Approximate values: calculated results with some random noise added.

At the approximate r2SCAN with HSE06 band edges level, the barrier height Φ_Bn for Os on top of AlSb(001) (remark: this method failed a lab check: a barrier's change between two contacts on one III–V crystal; this method failed a lab check: a barrier's change between two nitrides or other such compounds on Si or Ge) is about 0.96 eV.
System: a pair made of Ta substituting for Hf and La substituting for Hf in ZrHfO4 (Pc, No. 7, ordered alloy phase); functional: approximate r2SCAN meta-GGA; transition level ε(-/2-) measured from the VBM: 4.87 eV.
If approximate r2SCAN meta-GGA is used for As in place of Ge or Si at the interface of Si0.5Ge0.5 on Si(001) (1.69×10¹⁴ per cm²) (remark: the alloy is an ordered stand-in), the resulting E_seg (from bulk Si) is about -0.03 eV.
This section concerns a pair made of Y substituting for Hf and N substituting for O in monoclinic HfO2 (P2_1/c, No. 14), whose E_b ((N_O–Y_Hf)^{2-} formed from N_O^{-} + Y_Hf^{-}, > 0 is attractive) in approximate r2SCAN meta-GGA is -0.44 eV.
This section concerns Ni_i diffusion in β-Ga2O3 (1+ charge state, unpaired electrons: 1), whose E_m along [0 1 0] in approximate r2SCAN meta-GGA is about 0.06 eV.
Property: CBO (WTeSe relative to GaS); system: 1L-WTeSe/1L-GaS; approximate r2SCAN+rVV10 with HSE06 band edges value: -0.21 eV.
For reference, the approximate r2SCAN+rVV10 with HSE06 band edges VBO (WS2 relative to Mo0.25W0.75S2) for 1L-MoxW1−xS2 (x = 0.25)/1L-WS2 (remark: this method failed a lab check: barrier for holes) is about -0.16 eV.
For Sb for Si in plane 3 (site 1, with 4 Si as neighbours) at a contact of amorphous Ni0.50Si0.50 on Si, sample 3, the approximate r2SCAN (VASP, unrelaxed, k points: 4, spin orbit: False) segregation energy relative to the bulk is -0.41 eV.
Applied to interstitial H at the In0.5Ga0.5As/InP(001) interface (1.43×10¹⁴ cm⁻²), approximate HSE06 hybrid DFT gives the energy change on moving the impurity from the interior of InP to the interior of In0.5Ga0.5As as about 0.0 eV.
System: vacancy-mediated Co diffusion on the Ni sublattice in orthorhombic NiSi; functional: approximate r2SCAN meta-GGA; highest transition-state energy among solute hops: about 2.7 eV.
The table lists the approximate r2SCAN+rVV10 ideal work of separation (W_sep) for Pm-3n V3Sn(111) on R-3m RbTmO2(0001) (remark: this method failed a lab check: work of separation) as about 0.6 J/m².
The approximate r2SCAN meta-GGA value of the highest transition-state energy among solute hops for vacancy-mediated La diffusion on the Ge sublattice in rutile GeO2 (5- charge state) is about 0.63 eV.
